* CoCrO4Sc (#91): ML-r²SCAN formation energy -2.58 eV/atom
* amorphous Si0.347B0.333N0.32:H (25 at.% H, ρ = 2.616 g/cm³): ML-r²SCAN (remark: a learned potential made the glass) static dielectric constant 11.4
* CaZn(SO4)2 (R-3): ML-r²SCAN (remark: without LO-TO splitting) highest zone-center phonon 1188 cm-1
* YPd3/4H-SiC(000-1) contact: ML-r²SCAN with HSE06 band edges (remark: this method failed a lab check) electron barrier 1.48 eV
* Al8La4Pd3RuSi3 (#3): ML-GGA-PBEsol bulk modulus 99 GPa
* AuIrTa (#63), (011) surface: ML-r²SCAN work function 4.70 eV
* Ir13Si2 (P-1), (2-10) surface: ML-r²SCAN+rVV10 surface energy 2.64 J/m2
* In3La4LuO20Si4 (#1): ML-PBE0 static dielectric constant 15.3
* F-43m AgI(110) on Fm-3m CeO2(110), fit 2: ML-r²SCAN+rVV10 (remark: this method failed a lab check) work of separation 0.48 J/m²
* Hf8O15 (#44): ML-r²SCAN formation energy -3.68 eV/atom
* Ga2O6PdTe (#156): ML-r²SCAN hole mass 4.1 m_e
* double perovskite O6RuSr2Yb: ML-r²SCAN predicted band gap 0.45 eV
* O5Pb2Pu (#12): ML-r²SCAN+U and HSE06 static dielectric constant 25.1
* Sc in Ti at 600 K: ML-r²SCAN free energy of segregation to grain boundaries -0.11 eV
* amorphous Zr29.6Y8.8Al1.6O30N30: ML-r²SCAN with HSE06's shift (remark: a learned potential made the glass; this method failed a lab check) predicted Tauc gap 3.06 eV
* CdBi2ZrS6 (C2/c): ML-r²SCAN formation energy -0.85 eV/atom
* monolayer PtS2 on Mg(10-10): ML-r²SCAN+rVV10 with HSE06 band edges (remark: this method failed a lab check) electron barrier 1.13 eV
* V2CoPt (P4/mmm): ML-r²SCAN predicted band gap 0.00 eV
* monoclinic scandium tantalate (110) on top of cubic rubidium hydride (110), lattice match 2: ML-r²SCAN+rVV10 (remark: this method failed a lab check) work of separation 1.05 J/m²
* barium monofluorophosphate (#81): ML-r²SCAN electron effective mass 0.51 m_e
* platinum(001) on a sodium oxide (111) substrate: ML-r²SCAN+rVV10 with HSE06 band edges electron barrier 2.57 eV
* Co (Fm-3m), dilute Au solute: ML-r²SCAN heat of solution from its element 1.17 eV
* MnSmZn4 (#123): ML-r²SCAN mean linear thermal expansion at 300 K 17.5 ppm/K
* CsH6IrPb (#156), (01-12) surface: an ML model of the study of adsorption in HSE06 (starting from r²SCAN's structures) adsorption energy of S by HSE06 -0.15 eV
* BiSe3Si (#148), neutral selenium vacancy defect, Se-rich chemical potentials: ML-r²SCAN+rVV10 formation energy 2.14 eV
* amorphous aluminum silicon strontium zirconium oxide (Al0.58Si0.2Sr0.12Zr0.1O1.59): ML-r²SCAN with HSE06's shift (remark: a learned potential made the glass; this method failed a lab check) predicted Tauc gap 5.81 eV
* MgSnSr (#129), (111) surface: ML-r²SCAN work function 3.24 eV
* amorphous tantalum titanium aluminum oxide (Ta0.46Ti0.44Al0.1O2.18): ML-r²SCAN with HSE06's shift (remark: a learned potential made the glass; this method failed a lab check) predicted Tauc gap 4.28 eV
* B3Mn3O42TbTi15 (#113): ML-HSE (remark: 4f levels left out) predicted band gap 2.48 eV
* BeCaGe (#194), (0001) surface: ML-r²SCAN work function 1.69 eV
* As2Bi6O15Zn (#5), bismuth on the zinc site, growth conditions giving the lowest defect formation energy: ML-r²SCAN with HSE06 band edges (remark: further charges may be stable) formation energy with Fermi level in mid gap 0.13 eV
* Mn2Mo3Ta4 (#139), (109) surface: ML-r²SCAN work function 4.65 eV